The following values are all machine-learning estimates of the named functional's results, rather than calculations or measurements. Some random noise has been added.

This section concerns MoSi-terminated Mo₃Si(001) coated with In(101), with 5.1 Cl atoms per square nanometre at the boundary (remark: not checked against measurements), whose work of separation in estimated DFT-r2SCAN is 0.6 J/m2.
Modelling a film of Sn(100) on SnO(001) with Cl at a coverage of 1/4 ML at the interface (remark: not checked against measurements) with estimated DFT-r2SCAN, one finds that the relaxed work of separation is 0.0 J/m2.
Within the estimated r²SCAN+rVV10 approximation, the relaxed work of separation for the Sb(0001)/W₂C(111) junction incorporating H impurities at 1.2e15 cm⁻² (remark: this method has passed no lab check, and failed one on pairs that react) takes the value 0.4 J/m2.
The estimated r²SCAN+rVV10 data give the work of separation (relaxed separated slabs minus the joined interface, per unit area, with the impurity on its preferred side) for a film of TiN(001) on V₂C(110) with 2.7 atoms/nm² of B at the interface (remark: this method has passed no lab check, and failed one on pairs that react) as 3.17 J/m2.
In estimated DFT-r2SCAN, the relaxed separation work (lower of the values for leaving the impurity on the film or on the substrate) associated with Ta(110)/Sr-terminated SrHfO₃(101) with 1.2e15 B atoms per square centimetre between film and substrate (remark: not checked against measurements) is 1.40 J/m2.
Next is Ga(010)/CoSi(001) with F impurities at 6.3e14 cm⁻² between film and substrate (remark: not checked against measurements), where estimated DFT-r2SCAN puts the relaxed work of separation (impurity left on the energetically preferred surface) at 1.4 J/m2.
If estimated r²SCAN+rVV10 is used for Zn(0001) in contact with V-terminated V₃Si(111) across an interface containing 10.6 atoms of S per square nanometre (remark: this method has passed no lab check, and failed one on pairs that react), the resulting work of separation after relaxation is 0.7 J/m2.
If estimated r²SCAN+rVV10 is used for Ni(111) on β-gallia-type Al₂O₃(100) with Cl at a coverage of 0.30 ML between them (remark: this method failed a lab check: a work of adhesion's change between two substrates), the resulting work of adhesion (energy per area to part the interface into relaxed surfaces, leaving the impurity where the energy is lower) is 0.3 J/m2.
For Cr(110) in contact with TiB(101) across an interface containing S at a coverage of 0.67 ML (remark: not checked against measurements), estimated DFT-r2SCAN gives the work of separation as about 1.4 J/m2.
For an overlayer of Bi(0001) on RuB₂(110) with F at 7.6 atoms per nm² at the buried interface (remark: this method has passed no lab check, and failed one on pairs that react), estimated r²SCAN+rVV10 gives the interfacial work of separation as 0.4 J/m2.
